Surrogate-model predictions

When LaMg₂ (100) (Fd3̄m) grown on CaHCl (001) (P4/nmm) is calculated with ML-estimated r²SCAN+rVV10 (remark: this method failed a lab check: work of separation), the ideal work of separation is 0.27 J/m^2. We ran ML-estimated r²SCAN+rVV10 on Fm-3m NbC(100) on I41md NbP(001) and found that its ideal work of separation is 3.16 J/m^2. When Pm-3m Cu3Au(111) on P63/mmc Ta4AlC3(0001) is calculated with ML-estimated r²SCAN+rVV10, the ideal work of separation is 3.96 J/m^2. We ran ML-estimated r²SCAN+rVV10 on Pm-3m ThRh3(100) on P63/mmc Co(10-10) and found that its ideal work of separation is 4.04 J/m^2. We ran ML-estimated r²SCAN+rVV10 on VIr₃ (110) (Pm3̄m) grown on NdRhO₃ (100) (Pnma) (remark: this method failed a lab check: work of separation) and found that its ideal work of separation is 3.71 J/m^2. When P63/mmc AlTi4N3(0001) on P4/mbm RbAlF4(100) is calculated with ML-estimated r²SCAN+rVV10 (remark: this method failed a lab check: work of separation), the ideal work of separation is 0.65 J/m^2. We ran ML-estimated r²SCAN+rVV10 on Ag (100) (Fm3̄m) grown on Ir (100) (Fm3̄m) and found that its ideal work of separation is 3.34 J/m^2. When P6/mmm SrPd5(10-10) on P63mc ZnO(10-10) is calculated with ML-estimated r²SCAN+rVV10 (remark: this method failed a lab check: work of separation), the ideal work of separation is 1.86 J/m^2. We ran ML-estimated r²SCAN+rVV10 on R-3m GeSb2Te4(0001) on P63/mmc SrAgP(0001) and found that its ideal work of separation is 0.92 J/m^2. When CuAlO₂ (101̄0) (P6₃/mmc) grown on ScNiSb (110) (F4̄3m) is calculated with ML-estimated r²SCAN+rVV10, the ideal work of separation is 0.88 J/m^2. When CoSi₂ (110) (Fm3̄m) grown on LuMg (100) (Pm3̄m) is calculated with ML-estimated r²SCAN+rVV10, the ideal work of separation is 3.68 J/m^2. When Bi (011̄2) (R3̄m) grown on SiO₂ (101̄1) (P3₂21) is calculated with ML-estimated r²SCAN+rVV10 (remark: this method failed a lab check: work of separation), the ideal work of separation is 1.01 J/m^2. When P-3m1 SiTe2(0001) on P21/m ZrS3(001) is calculated with ML-estimated r²SCAN+rVV10 (remark: this method failed a lab check: work of separation), the ideal work of separation is 0.24 J/m^2. We ran ML-estimated r²SCAN+rVV10 on Ti₅Se₄ (100) (I4/m) grown on ZnAl₂S₄ (110) (Fd3̄m) (remark: this method failed a lab check: work of separation) and found that its ideal work of separation is 0.61 J/m^2. We ran ML-estimated r²SCAN+rVV10 on C2/c Nb2O5(100) on I4/mmm Ba2ZrO4(110) and found that its ideal work of separation is 1.21 J/m^2. We ran ML-estimated r²SCAN+rVV10 on FeAs₂ (010) (Pnnm) grown on MoS₂ (0001) (P6₃/mmc) and found that its ideal work of separation is 0.3 J/m^2. We ran ML-estimated r²SCAN+rVV10 on ScRh₃ (111) (Pm3̄m) grown on Co₂MnGe (111) (Fm3̄m) and found that its ideal work of separation is 4.4 J/m^2. When Fd-3m SrPd2(111) on Pnma PbBr2(001) is calculated with ML-estimated r²SCAN+rVV10 (remark: this method failed a lab check: work of separation), the ideal work of separation is 1.05 J/m^2. We ran ML-estimated r²SCAN+rVV10 on ScB₂ (0001) (P6/mmm) grown on Sc₅Ge₃ (0001) (P6₃/mcm) and found that its ideal work of separation is 4.52 J/m^2. We ran ML-estimated r²SCAN+rVV10 on Pm-3m LaZn(110) on Im-3m Mo(111) and found that its ideal work of separation is 3.15 J/m^2. When CaCO₃ (101̄1) (R3̄c) grown on SnWO₄ (010) (Pnna) is calculated with ML-estimated r²SCAN+rVV10, the ideal work of separation is 0.59 J/m^2. When P63/mmc Dy(10-11) on Fm-3m TiN(100) is calculated with ML-estimated r²SCAN+rVV10, the ideal work of separation is 2.32 J/m^2. When ZnPtF₆ (011̄2) (R3̄) grown on MgTa₂O₆ (101) (P4₂/mnm) is calculated with ML-estimated r²SCAN+rVV10, the ideal work of separation is 0.74 J/m^2. When Nb₄O₅ (100) (P4₂/nmc) grown on LaCd (110) (Pm3̄m) is calculated with ML-estimated r²SCAN+rVV10, the ideal work of separation is 2.57 J/m^2. We ran ML-estimated r²SCAN+rVV10 on Au (111)/ZrO₂ (210) (polar orthorhombic hafnia structure) (remark: this method failed a lab check: a work of adhesion's change between two substrates) and found that its ideal work of separation is 0.87 J/m^2. We ran ML-estimated r²SCAN+rVV10 on Zn (0001)/Sc-terminated ScB₂ (0001) (aluminium diboride structure) (remark: this method has passed no lab check, and failed one on pairs that react) and found that its ideal work of separation is 2.42 J/m^2. We ran ML-estimated r²SCAN+rVV10 on I41/amd CaCrO4(100) on P-3m1 HfS2(0001) and found that its ideal work of separation is 0.29 J/m^2. When AlAs (110) (F4̄3m) grown on NaYS₂ (0001) (R3̄m) is calculated with ML-estimated r²SCAN+rVV10, the ideal work of separation is 0.27 J/m^2. When HfGeTe₄ (010) (Cmc2₁) grown on Ag₂SO₄ (011) (Fddd) is calculated with ML-estimated r²SCAN+rVV10, the ideal work of separation is 0.39 J/m^2. We ran ML-estimated r²SCAN+rVV10 on K₂PdCl₆ (110) (Fm3̄m) grown on LaOF (100) (P4/nmm) and found that its ideal work of separation is 0.44 J/m^2. We ran ML-estimated r²SCAN+rVV10 on Mg(0001) on CaMoO4(112) (scheelite structure) (remark: this method failed a lab check: a work of adhesion's change between two substrates) and found that its ideal work of separation is 0.79 J/m^2. We ran ML-estimated r²SCAN+rVV10 on P42/mnm V8N(100) on Fm-3m HfN(100) and found that its ideal work of separation is 3.66 J/m^2.